Task: estimate the ML-r2SCAN meta-GGA result for a neutral Ti monovacancy in Ti2Rh3Zn2 (Pnma, #62) (Ti-rich).
Answer: defect formation energy 2.60 eV

Q: What does ML-r2SCAN meta-GGA give for amorphous Co87Ta11Lu2 (remark: a learned potential made the glass)?
A: The material density is 10.44 g/cm³.

Q: What does ML-r2SCAN meta-GGA give for La3Y3In6Fe7Mo6Pd12 (P-6m2, #187)?
A: The bare plasma frequency ω_pl is 1.93 eV.

Task: estimate the ML-r2SCAN+rVV10 result for Cs3ScGaB2Pt3O12 (P21/c).
Answer: m_h 5.8 m₀

Task: estimate the ML-r2SCAN meta-GGA result for LaCu3Sn2 (P6/mmm, #191).
Answer: K_0 88 GPa

Q: What does ML-r2SCAN meta-GGA give for Mn3Ti on an a-HfO2 substrate (remark: a learned potential made the glass)?
A: The unrelaxed W_ad is 3.48 J m-2.

Q: What does ML-r2SCAN with HSE06 band edges give for an interstitial Cu atom in Li2GeN2 (I4/mmm, #139) (remark: further charges may be stable)?
A: The (+1/0) donor level above the valence band is 2.86 eV.

Q: What does ML-r2SCAN with HSE06 band edges give for the BeTe(001)/W2B interface (remark: this method failed a lab check)?
A: The n-SBH is 2.03 eV.

Task: estimate the ML-r2SCAN with HSE06 band edges result for the Si(001)/ZrGa2 interface, with Ag segregated at the interface (remark: this method failed a lab check).
Answer: n-SBH 0.30 eV

Task: estimate the ML-r2SCAN+rVV10 result for Cu(001) on ScPO4(100) (zircon structure) (remark: this method failed a lab check).
Answer: interfacial cleavage energy 0.70 J m-2

Task: estimate the ML-r2SCAN+rVV10 with HSE06 band edges result for a film of trigonal Sb2Te(0001) on orthorhombic Sr2SnS4(010) (remark: this method failed a lab check).
Answer: n-SBH 2.20 eV

Task: estimate the ML-r2SCAN+rVV10 result for the TiTe2–monolayer WSi2N4 interface.
Answer: work per unit area to rigidly separate the interface 0.28 J m-2